{"compound": "O5 Sr4 Zn1", "space_group": "I4, no. 79", "method": "ML-r²SCAN", "distance to the next valence band [eV]": 0.01}
{"compound": "B5 In3 O12", "space_group": "Pnma, no. 62", "method": "ML-r2SCAN+rVV10", "distance to the next valence band [eV]": 0.00}
{"compound": "B4 Ca6 O30 Pt9", "space_group": "P-43m, no. 215", "method": "ML-r²SCAN", "distance to the next valence band [eV]": 0.00}
{"compound": "Zn4Se9", "space_group": "Pca21", "method": "ML-r2SCAN+rVV10", "distance to the next valence band [eV]": 0.00}
{"compound": "O4 Rb2 U1", "space_group": "Pbam, no. 55", "method": "ML-r²SCAN", "distance to the next valence band [eV]": 0.08}
{"compound": "H24 N2 O20", "space_group": "P-1, no. 2", "method": "ML-r2SCAN+rVV10", "distance to the next valence band [eV]": 0.02}
{"compound": "ordered ZnSe0.5S0.5", "space_group": "P-42c, no. 112", "method": "ML-r2SCAN+rVV10", "distance to the next valence band [eV]": 0.00}
{"compound": "As1 Cl1 O1", "space_group": "P2_1/m, no. 11", "method": "ML-r2SCAN+rVV10", "distance to the next valence band [eV]": 0.41}
{"compound": "Cs1 Ge2 K1 Pt1", "space_group": "Cmcm, no. 63", "method": "ML-r2SCAN+rVV10", "distance to the next valence band [eV]": 0.30}
{"compound": "Ca1 O6 P2", "space_group": "C2/c, no. 15", "method": "ML-r²SCAN", "distance to the next valence band [eV]": 0.04}
{"compound": "BiSb(SeO3)3", "space_group": "P212121", "method": "ML-r²SCAN", "distance to the next valence band [eV]": 0.00}
{"compound": "F1 Hf1 O4 P1", "space_group": "C2/c, no. 15", "method": "ML-r²SCAN", "distance to the next valence band [eV]": 0.03}
{"compound": "Ag1 As1 S3", "space_group": "R-3, no. 148", "method": "ML-r2SCAN+rVV10", "distance to the next valence band [eV]": 0.01}
{"compound": "Ba3 S2 Te1", "space_group": "P-3m1, no. 164", "method": "ML-r2SCAN+rVV10", "distance to the next valence band [eV]": 0.00}
{"compound": "Mg1 O7 S2", "space_group": "P-1, no. 2", "method": "ML-r²SCAN", "distance to the next valence band [eV]": 0.02}
{"compound": "O8 P2 Rb2 Ti1", "space_group": "P-3, no. 147", "method": "ML-r²SCAN", "distance to the next valence band [eV]": 0.00}